Machine-learning estimates, not calculations

The Ca_Zr-Mn_i complex in monoclinic ZrO2 in P21/c was studied in ML-estimated HSE06 (remark: shallow levels aren't counted), where its location of ε(-1/-2) above the valence band edge equals 3.96 eV.

Sodium at an aluminum site paired with sulfur substituting for nitrogen in 2H-AlN was studied in ML-estimated HSE06 (remark: shallow levels aren't counted), where its +1/0 charge-state transition energy above the VBM equals 0.89 eV.

The nearest-neighbour pair of the Ta_Hf substitutional defect and Lu at a site normally held by Hf in HfO2 in Pca21 was studied in ML-predicted HSE06 (remark: shallow levels aren't counted), where its energy of the -4/-5 transition above the valence band top equals 5.68 eV.

Within ML-predicted HSE06, Li on the Al sublattice in the first coordination shell of substitutional Mn on the Al site in corundum (Al2O3) (remark: shallow levels aren't counted) is found to have a E(-2/-3) − E_VBM of 4.72 eV.